These calculated values have been blurred a little, so none is exact

HfO2 (Pca21), Sc on Hf's site next to Sr on Hf's site by approximate DFT-HSE06 → binding energy (positive if they attract) (Sc_Hf(-1) + Sr_Hf(-2) → Sc_Hf–Sr_Hf(-3)) -0.15 eV